Estimates, from a fitted model

For each compound: ML-estimated band gap [electron-volts]; ML-estimated Young's modulus [gigapascals]
K₃Sn₃AgO₈ | 3.1 138
Sn₀.₀₀₁Se₁.₅₀₉Pb₀.₄₉ | 1.0 35.0
Tm2S2.9P0.1 | 2.6 94
LiInAs | 0.48 71
Bi₂Te₁.₉O₀.₁S | 0.29 47.7
CsEu₄GePd₉S₁₆ | 1.3 59
CsBa2P3O10 | 6.7 51
NaTi₂N₃ [Cmc2₁] | 1.6 168
V₂O₄.₇Se₀.₃ | 1.4 101
Cs₂SeBr₆ | 2.2 18.1
Li₂PdSi₂Se₆ | 1.6 31.3
Ca0.2Mn2.8O4 | 1.9 168
Tm₂Pt₀.₀₆O₂.₉₄ | 4.9 182
PTeMg | 1.4 64
Li₆Al₆Fe₂Ge₃S₂₀ | 2.5 51
PrNdO₃ | 4.6 153
BaAl₂Se₄ | 4.2 46.4
Y₂NiHfO₆ | 3.4 224
GdPTe₀.₀₁S₀.₉₉ | 1.2 122
LiVCu₀.₉₉Sr₀.₀₁O₄ | 2.2 124
ReSeO | 1.0 188
Mo₄O₁₀.₅₈F₁.₄₂ | 2.8 89
Cs₂NaHo₀.₇Gd₀.₃Cl₆ | 6.3 28.1
Mg0.98Zn0.02O | 7.6 305
CrFe₂I₂O₁₁ | 1.9 66
CCl5La3 | 1.5 52
K₂Cu(SeO₃)₂ | 2.8 40.2
CoAgSe₂ | 0.42 62
Sr2Mg(ClO)2 | 5.6 94
FeGa2.49Al0.51 | 0.35 175
Sr₃Li₆Sn₃PdS₁₄ | 1.9 57
Fe(NSnSe)₂ [C2/m] | 1.0 78